Machine-learning estimates, not calculations

Calculations on Ge_{i} diffusion in zircon-type ZrSiO4 (space group I41/amd) (+2 charge state) with surrogate r2SCAN meta-GGA yield a migration barrier of 0.61 eV.
With surrogate r2SCAN meta-GGA, we obtain for Ti_{i} diffusion in zircon-type HfSiO4 (space group I41/amd) (neutral) a migration barrier of 0.46 eV.